Rough figures, taken from calculations and perturbed at random

approximate HSE06 gives a fluorine atom at an interstitial site beside fluorine substituting for nitrogen in wurtzite GaN (remark: F_i can rearrange into a lower defect) an energy released by the reaction F_N(+2) + F_i(-1) → F_N–F_i(+1) of 3.04 eV. approximate HSE06 gives the nearest-neighbour pair of the Ti_Zr substitutional defect and F substituting for O in monoclinic ZrO2 a pair binding energy at total charge 0 of -0.06 eV. approximate HSE06 predicts that the O_N-O_N complex in hexagonal BN (remark: the host may rearrange around O_N–O_N(-2)) has a complex binding energy with E_F at the conduction band's bottom of 3.03 eV. approximate HSE06 predicts that Hf substituting for Si as a nearest neighbour of the N monovacancy in β-Si3N4 in P63/m has an energy gain upon Hf_Si(-1) + v_N(-2) → Hf_Si–v_N(-3) of 1.58 eV.